Values estimated by a neural network for possibly hypothetical materials.

| Crystal | Space group | Method | Predicted least direct gap slope with log volume [eV] |
|---|---|---|---|
| tetragonal Cu₂MnGeS₄ | I4̄ | ML-r²SCAN | -2.2 |
| orthorhombic Gd₂SiO₅ (gadolinium orthosilicate) | Pnma | ML-r²SCAN | -3.6 |